Machine-learning estimates, not calculations

formula & theory & work of separation W_sep [J m⁻²] \\
\hline
TiGa3(001) (I4/mmm) on top of ThGe(100) (Fm-3m) & ML-r2SCAN+rVV10 & 2.17 \\